Neural-network predictions for known or invented materials (not calculations)

With ML-r²SCAN, we obtain for GaCrCa6Sr6Si4 (space group Immm, orthorhombic) a predicted band gap Eg of 0.0 eV. With ML-r2SCAN+rVV10, we obtain for Ti and Y on each other's sites in Y2TiN2 (space group P21/m) (charge: 0) an antisite pair formation energy (nearby sites) of 2.2 eV. Calculations on Ag2P (space group Cmcm, orthorhombic) with ML-r2SCAN+rVV10 yield a predicted band gap Eg of 0.0 eV. Calculations on Ga replacing Sr in SrSe (space group Fm-3m, cubic) with ML-r2SCAN+rVV10 with HSE06 band edges (remark: further charges may be stable) yield a (0/−1) level relative to the valence band maximum of 1.7 eV. With ML-r²SCAN, we obtain for ordered MoSe1.5S1.5 (space group Pna21, orthorhombic) an ε(0) of 10. With ML-r²SCAN, we obtain for Fe and Ga on each other's sites in Sc4Ga6Fe10Rh (space group Fmm2) (charge: 0) an antisite pair formation energy (nearby sites) of 0.3 eV. Calculations on a (112)-oriented surface of ZrTh2Rb4Cs2O9 (space group C2/m, monoclinic) with ML-r²SCAN yield an ionisation energy of 3.0 eV. Calculations on a (021)-oriented surface of TiCu2O3 (space group Pmmn, orthorhombic) with ML-RPBE yield a RPBE-calculated adsorption energy E_ads for CH3 of 1.2 eV.